Approximate values from a learned model for real and hypothetical materials

Task: estimate the ML-HSE06 + spin-orbit coupling result for Al0.3125Ga0.6875As/In0.3125Al0.6875As on GaAs(001).
Answer: estimated first layer's gap 1.72 eV